ML-r2SCAN meta-GGA predicts that Li3YMg4 in P4/mmm has a bulk modulus of 29.8 GPa. ML-r²SCAN+rVV10 with HSE06 band edges predicts that monolayer BiOCl on NiAl(110) (remark: this method failed a lab check) has a barrier height ΦBn of -0.01 eV. ML-r²SCAN+U+rVV10 predicts that GaF₅ in #4 has a predicted bandgap of 3.66 eV. ML-r2SCAN meta-GGA gives the Ni_Zn–Zn_Ni double antisite in Zn₇CoNi₄ in #65 (charge: 0) a formation energy of a pair of neighbouring anti-site defects of 0.10 eV. ML-r²SCAN+rVV10 with HSE06 band edges gives P63/mmc BaNiO3(10-10) on Pna21 MgSiN2(010) a VBM of the film relative to the substrate of -1.28 eV. ML-r2SCAN meta-GGA predicts that BaPdH4 in R3 (at 300 K) has an isotopically pure κph of 2.74 W/(m K). ML-DD-RSH-CAM gives a chromium-on-niobium substitution in YNbO₄ in #88 (remark: further charges may be stable) a charge-state transition level (-/0) referenced to the VBM of 2.65 eV. ML-r2SCAN meta-GGA predicts that Si₀.₆₄Al₀.₃₆O₁.₆₃₅N₀.₁₂₃ glass (remark: a learned potential made the glass) has a form. energy of -2.81 eV atom⁻¹. ML-r²SCAN+rVV10 gives ZnIrCl₆(001) in #5 a surface formation energy of 0.13 J/m^2. ML-r²SCAN with HSE06's shift gives amorphous Si69Al31 oxynitride with 68% N (remark: a learned potential made the glass; this method failed a lab check) a predicted Tauc band gap of 4.88 eV. ML-r²SCAN+rVV10 with HSE06 band edges gives P42/mnm TiO2(101) on Fm-3m BaSe(100), fit 2 a VBM of the film relative to the substrate of -1.60 eV. ML-r²SCAN with HSE06 band edges predicts that C on O's site in BaMoO4 in I41/a (remark: further charges may be stable) has a charge-state transition level (-/0) referenced to the VBM of 3.97 eV. ML-r²SCAN+rVV10 gives a film of scandium trialuminide (111) on lithium niobate (112̄0) (lithium niobate structure) (remark: this method failed a lab check) an ideal work of separation of 1.39 J/m^2. ML-r2SCAN meta-GGA gives Ni₂ZnO₃(010) in #15 (from the bulk band edges) an ionization potential of 5.06 eV. ML-r2SCAN meta-GGA gives a neutral rhenium vacancy in C14 Laves phase TmRe₂ (Re-rich) a ΔEf of 3.05 eV. ML-r²SCAN on a learned potential's paths predicts that oxygen vacancy diffusion in K₂AcIO₆ in #225 (ion charge: -2, path: the easiest) has a migration barrier Em of 0.90 eV.